At the ML-r²SCAN+rVV10 level, amorphous Si39Sn19Se25Te17 (remark: a learned potential made the glass) shows a Young's modulus of 33.5 GPa.

According to ML-r²SCAN+rVV10, glassy antimony-selenium-sulfur (17 at.% Sb, 77 at.% Se and 6 at.% S) (remark: a learned potential made the glass) has a Young's modulus of 14.9 GPa.

At the ML-r²SCAN+rVV10 level, glassy tellurium-selenium (11 at.% Te and 89 at.% Se) (remark: a learned potential made the glass) shows a Young's modulus of 12.5 GPa.

At the ML-r²SCAN+rVV10 level, amorphous Si58Ge20Sn15Cu7 oxide (remark: a learned potential made the glass) shows a Young's modulus of 63 GPa.

According to ML-r²SCAN+rVV10, amorphous SiCaLaON (22.3 at.% Si, 12 at.% Ca, 8.6 at.% La, 32.6 at.% O and 24.6 at.% N) (remark: a learned potential made the glass) has a Young's modulus of 101 GPa.

According to ML-r²SCAN+rVV10, glassy La$_{27.3}$Ba$_{13.2}$Li$_{3.5}$O$_{55.9}$ (remark: a learned potential made the glass) has a Young's modulus of 56 GPa.

At the ML-r²SCAN+rVV10 level, glassy arsenic-selenium (56 at.% As and 44 at.% Se) (remark: a learned potential made the glass) shows a Young's modulus of 16.8 GPa.

At the ML-r²SCAN+rVV10 level, glassy Si$_{30}$B$_{9.5}$O$_{33.3}$N$_{27.2}$ (remark: a learned potential made the glass) shows a Young's modulus of 126 GPa.

At the ML-r²SCAN+rVV10 level, amorphous In68Ga22Al10 oxide (remark: a learned potential made the glass) shows a Young's modulus of 112 GPa.

According to ML-r²SCAN+rVV10, glassy germanium-arsenic-tellurium (17 at.% Ge, 46 at.% As and 37 at.% Te) (remark: a learned potential made the glass) has a Young's modulus of 23.8 GPa.

According to ML-r²SCAN+rVV10, amorphous As20Te66Se8S6 (remark: a learned potential made the glass) has a Young's modulus of 18.5 GPa.

According to ML-r²SCAN+rVV10, glassy antimony-tellurium-sulfur (60 at.% Sb, 13 at.% Te and 27 at.% S) (remark: a learned potential made the glass) has a Young's modulus of 25.0 GPa.

According to ML-r²SCAN+rVV10, glassy Si$_{16.9}$Ba$_{12.9}$La$_{9.4}$O$_{60.8}$ (remark: a learned potential made the glass) has a Young's modulus of 59 GPa.

At the ML-r²SCAN+rVV10 level, amorphous B33C25Si32O10 at 2.024 g/cm³ (remark: a learned potential made the glass) shows a Young's modulus of 125 GPa.

At the ML-r²SCAN+rVV10 level, glassy aluminum-iron-carbon-hydrogen (62 at.% Al, 5 at.% Fe, 8 at.% C and 25 at.% H, 2.205 g/cm3) (remark: a learned potential made the glass) shows a Young's modulus of 109 GPa.

At the ML-DFT (r2SCAN) level, amorphous Co76B14Te10 (remark: a learned potential made the glass; the modulus is about 15% above a fully relaxed glass's) shows a Young's modulus of 123 GPa.

At the ML-r²SCAN+rVV10 level, amorphous Ti34Sb25Te41 (remark: a learned potential made the glass) shows a Young's modulus of 41.6 GPa.

At the ML-r²SCAN+rVV10 level, glassy Si$_{25.9}$Al$_{4.6}$B$_{3.5}$Mg$_{1.1}$O$_{65}$ (remark: a learned potential made the glass) shows a Young's modulus of 66 GPa.

According to ML-r²SCAN+rVV10, glassy Zr$_{18.5}$Nb$_{11.7}$La$_{4.1}$O$_{52.6}$N$_{13.1}$ (remark: a learned potential made the glass) has a Young's modulus of 125 GPa.

According to ML-r²SCAN+rVV10, glassy tantalum-nitrogen-oxygen-hydrogen (15 at.% Ta, 65 at.% N, 8 at.% O and 12 at.% H, 2.124 g/cm3) (remark: a learned potential made the glass) has a Young's modulus of 108 GPa.

According to ML-r²SCAN+rVV10, amorphous Mo90Ta10 oxynitride with 73% N (remark: a learned potential made the glass) has a Young's modulus of 147 GPa.

According to ML-r²SCAN+rVV10, glassy magnesium-zirconium-tellurium (14 at.% Mg, 14 at.% Zr and 72 at.% Te) (remark: a learned potential made the glass) has a Young's modulus of 27.2 GPa.

At the ML-r²SCAN+rVV10 level, glassy Zn$_{36.1}$Mg$_{10.2}$Sn$_{2.4}$O$_{51.2}$ (remark: a learned potential made the glass) shows a Young's modulus of 99 GPa.

At the ML-DFT (r2SCAN) level, amorphous Co62Ta31Ge7 (remark: a learned potential made the glass; the modulus is about 15% above a fully relaxed glass's) shows a Young's modulus of 167 GPa.